Machine-learning estimates, not calculations

Crystal & Functional & Remark & Ideal work of separation [J/m²] \\
\hline
tetragonal PdHg(101)/hexagonal Ni$_3$N(11$\bar{2}$1) stack & ML-r²SCAN+rVV10 & - & 2.7 \\
P63/mmc PtSn(10-10) on Pm-3m TiIr3(100) & ML-r²SCAN+rVV10 & - & 3.1 \\
tetragonal Y$_2$BiO$_2$(103)/tetragonal W$_2$B(101) stack & ML-r²SCAN+rVV10 & - & 2.3 \\
P63/mmc Ru(10-11) on C2/m CuAl(10-1) & ML-r²SCAN+rVV10 & - & 4.4 \\
Fm-3m NdSb(100) on I-42d AgAlTe2(110) & ML-r²SCAN+rVV10 & this method failed a lab check: work of separation & 0.6 \\
rhombohedral PtCoO$_2$(11$\bar{2}$0)/tetragonal MgF$_2$(100) stack & ML-r²SCAN+rVV10 & this method failed a lab check: work of separation & 1 \\
rhombohedral PdCoO$_2$(01$\bar{1}$2)/cubic ThN(100) stack & ML-r²SCAN+rVV10 & - & 3.1 \\
tetragonal PbTiO$_3$(100)/rhombohedral KLaO$_2$(0001) stack & ML-r²SCAN+rVV10 & - & 0.5 \\
cubic Fe(110)/cubic V$_3$Sn(111) stack & ML-r²SCAN+rVV10 & - & 4.7 \\
cubic Ag(111)/cubic Cu$_3$Au(100) stack & ML-r²SCAN+rVV10 & - & 2.8 \\
P6/mmm YSi2(10-10) on Pnma PdSi(011) & ML-r²SCAN+rVV10 & - & 1.8 \\
Cmc21 Si2N2O(110) on R-3m BaSiF6(10-10) & ML-r²SCAN+rVV10 & - & 0.9 \\
cubic ThSe(100)/cubic YZn(111) stack & ML-r²SCAN+rVV10 & - & 1.6 \\
S-terminated 211 MAX-structured Ti$_2$SC(0001) with a Li(110) overlayer & ML-r²SCAN+rVV10 & this method has passed no lab check, and failed one on pairs that react & 2.9 \\
Pnma Cr3C2(100) on P-3m1 Sc2C(0001) & ML-r²SCAN+rVV10 & - & 3.5 \\
Cmcm CaAg(001) on R-3m Cs2O(10-14) & ML-r²SCAN+rVV10 & this method failed a lab check: work of separation & 0.9 \\
tetragonal TiAlN$_2$(001) [rock salt (100)]/tetragonal PdHg(101) stack & ML-r²SCAN+rVV10 & - & 2.3 \\
P6/mmm YSi2(10-10) on P6222 NbGe2(10-10) & ML-r²SCAN+rVV10 & - & 2.4 \\
cubic ZnTe(111)A/trigonal Se(10$\bar{1}$0) stack & ML-r²SCAN+rVV10 & - & 0.3 \\
cubic LuPd(110)/cubic AlSb(110) stack & ML-r²SCAN+rVV10 & this method failed a lab check: work of separation & 1.8 \\
Fm-3m Co2FeAl(100) on F-43m InP(110) & ML-r²SCAN+rVV10 & this method failed a lab check: work of separation & 2.8 \\
orthorhombic BiVO$_4$(010)/tetragonal CaZnF$_4$(001) stack & ML-r²SCAN+rVV10 & - & 1.1 \\
rock salt-structured KCl(110) with a Ru(0001) overlayer & ML-r²SCAN+rVV10 & this method failed a lab check: a work of adhesion's change between two substrates & 0.6 \\
tetragonal Fe$_2$B(101)/trigonal CaMg$_2$As$_2$(10$\bar{1}$1) stack & ML-r²SCAN+rVV10 & this method failed a lab check: work of separation & 1.4 \\
P63/mmc Cd(10-10) on P42/mnm TaO2(110) & ML-r²SCAN+rVV10 & - & 1 \\
P42/mnm RuO2(110) on Im-3m Na(100) & ML-r²SCAN+rVV10 & - & 2.1 \\
Cmcm SnSe(010) on Pnma YCuS2(100) & ML-r²SCAN+rVV10 & - & 0.4 \\
CoAl(110) on Si-ended CoSi(111) (FeSi structure) & ML-r²SCAN+rVV10 & this method has passed no lab check, and failed one on pairs that react & 3.7 \\
I4/mcm Cr5B3(001) on P63/mmc Dy(10-10) & ML-r²SCAN+rVV10 & - & 4 \\
tetragonal Pt$_2$Si(101)/orthorhombic Bi$_2$S$_3$(100) stack & ML-r²SCAN+rVV10 & this method failed a lab check: work of separation & 0.8 \\
P6222 TaGe2(0001) on P63/mmc MgMoN2(0001) & ML-r²SCAN+rVV10 & this method failed a lab check: work of separation & 2 \\
P42/n Hf3Ge(100) on P63/mmc Ru(10-10) & ML-r²SCAN+rVV10 & - & 5 \\